# ML estimates for known or invented materials

ML-r²SCAN predicts that Mn7SnN2 (P4/mmm) has a width of the photon-energy range with hyperbolic dispersion of 0.00 eV.
ML-r²SCAN gives GaCuPd8Au (P-3) a width of the photon-energy range with hyperbolic dispersion of 0.00 eV.
ML-r²SCAN predicts that Nb5NGe2 (I4/mcm) has a width of the photon-energy range with hyperbolic dispersion of 0.00 eV.
ML-r²SCAN+rVV10 predicts that Sr5YCoCu4Sb (P31m) has a width of the photon-energy range with hyperbolic dispersion of 0.00 eV.
ML-r²SCAN gives EuRhAl4Ge2 (P4/mmm) a width of the photon-energy range with hyperbolic dispersion of 0.00 eV.
ML-r²SCAN predicts that BaAg2AuLa (Pmm2) has a width of the photon-energy range with hyperbolic dispersion of 0.00 eV.
ML-r²SCAN predicts that Ag7Zn3 (C2/m) has a width of the photon-energy range with hyperbolic dispersion of 0.00 eV.
ML-r²SCAN+rVV10 predicts that Hf2Te3Po (P-3m1) has a width of the photon-energy range with hyperbolic dispersion of 0.02 eV.
ML-r²SCAN gives Zn4Cr3W (P3m1) a width of the photon-energy range with hyperbolic dispersion of 0.00 eV.
ML-r²SCAN+rVV10 gives Ba2Pt4InSb3 (P-4m2) a width of the photon-energy range with hyperbolic dispersion of 0.00 eV.
ML-r²SCAN gives In4PdZn2Ag (R-3m) a width of the photon-energy range with hyperbolic dispersion of 0.00 eV.
ML-r²SCAN predicts that Mg5Mn2Ga4Pd2 (Imma) has a width of the photon-energy range with hyperbolic dispersion of 0.00 eV.
ML-r²SCAN gives La3Co3Sn3Pt10 (Cmc21) a width of the photon-energy range with hyperbolic dispersion of 0.00 eV.
ML-r²SCAN predicts that TbRuGe3 (I4mm) has a width of the photon-energy range with hyperbolic dispersion of 0.00 eV.
ML-r²SCAN gives Sc4Ti12Se3S21 (R-3m) a width of the photon-energy range with hyperbolic dispersion of 0.00 eV.
ML-r²SCAN predicts that Hf6Mn2Cu (P-3m1) has a width of the photon-energy range with hyperbolic dispersion of 0.00 eV.
ML-r²SCAN+rVV10 gives Nd6Ge2SSe3 (C2/m) a width of the photon-energy range with hyperbolic dispersion of 0.00 eV.
ML-r²SCAN gives BaCuAl (I4/mmm) a width of the photon-energy range with hyperbolic dispersion of 0.00 eV.
ML-r²SCAN predicts that NiPt5Ag2 (I4/mmm) has a width of the photon-energy range with hyperbolic dispersion of 0.00 eV.
ML-r²SCAN predicts that Sr3AgIn12 (P4/mmm) has a width of the photon-energy range with hyperbolic dispersion of 0.00 eV.
ML-r²SCAN predicts that TiMoGe4 (P-3m1) has a width of the photon-energy range with hyperbolic dispersion of 0.00 eV.
ML-r²SCAN gives Ba6Sr7Zn9FeAg2 (Imm2) a width of the photon-energy range with hyperbolic dispersion of 0.00 eV.
ML-r²SCAN gives SrZn2 (P63/mmc) a width of the photon-energy range with hyperbolic dispersion of 0.00 eV.
ML-r²SCAN gives Zr21Fe3Si35B (P63/m) a width of the photon-energy range with hyperbolic dispersion of 0.00 eV.